Properties predicted by machine learning for known or invented materials (not simulated directly).

ML-r2SCAN+U run on Cs5SrNi4F15 (space group P63/mmc) finished: me* = 27.0 m_e
ML-r2SCAN+rVV10 run on Cs3Ca2US6 (space group Cc, no. 9) finished: me* = 7.5 m_e
ML-r2SCAN+U run on MgNiZrO4 (space group Pnma) finished: me* = 2.9 m_e
ML-HSE06 with spin-orbit coupling where it matters run on RbInGeO4 (space group Pnma, no. 62), carriers: electrons finished: me* = 0.35 m_e
ML-r2SCAN+U run on ErNi2ScO5 (space group Cmcm, no. 63) finished: me* = 2.58 m_e
ML-r2SCAN run on MoTeO6 (space group R-3) finished: me* = 0.59 m_e
ML-r2SCAN run on MgHf2O5 (space group P21, no. 4) finished: me* = 1.54 m_e
ML-r2SCAN run on MgTiMoO6 (space group P42nm, no. 102) finished: me* = 2.03 m_e
ML-r2SCAN run on Ba2V4IrRuO16 (space group Cm, no. 8) finished: me* = 11.7 m_e
ML-r2SCAN run on MgNiSnO4 (space group Imma, no. 74) finished: me* = 0.34 m_e
ML-HSE06 run on Th4Mn10AlO24 (space group Cm, no. 8) finished: me* = 3.0 m_e
ML-r2SCAN run on Sn3SiO5 (space group Cc, no. 9) finished: me* = 0.83 m_e
ML-r2SCAN run on AgBeP (space group P4/nmm, no. 129) finished: me* = 0.31 m_e
ML-r2SCAN run on K2NiSr(CN)6 (space group Fm-3m, no. 225) finished: me* = 4.9 m_e
ML-r2SCAN+rVV10 run on GaSI (space group Pca21, no. 29) finished: me* = 0.52 m_e
ML-r2SCAN run on ThNF (space group R-3m, no. 166) finished: me* = 1.41 m_e
ML-r2SCAN run on K2Sr2TcH7 (space group Fm-3m, no. 225) finished: me* = 1.18 m_e
ML-r2SCAN run on Ba3SrW4O16 (space group P1, no. 1) finished: me* = 4.1 m_e
ML-r2SCAN+rVV10 run on Cs4Sr2InGaGeSe9 (space group P-1) finished: me* = 0.87 m_e
ML-r2SCAN+rVV10 run on C9H8O (space group P21/c, no. 14) finished: me* = 4.7 m_e
ML-r2SCAN+rVV10 run on Fr4HfSe4 (space group I-42m, no. 121) finished: me* = 0.37 m_e
ML-r2SCAN run on CsBiMo2O8 (space group P-3, no. 147) finished: me* = 2.57 m_e
ML-r2SCAN run on LiSr4B3P6 (space group Im-3m, no. 229) finished: me* = 0.65 m_e
ML-r2SCAN+rVV10 run on Bi2GeS5 (space group Pbca) finished: me* = 0.52 m_e